Estimates for ideal, clean interfaces

the AlB2-type YSi2(10-10)/NbGe2(10-10) interface was studied in ML-r²SCAN+rVV10, where its interface separation energy equals 2.4 J/m².
Within ML-r²SCAN+rVV10, Pm-3m ScAl3(111) on P63/mmc Cd(10-10) is found to have an interface separation energy of 1.6 J/m².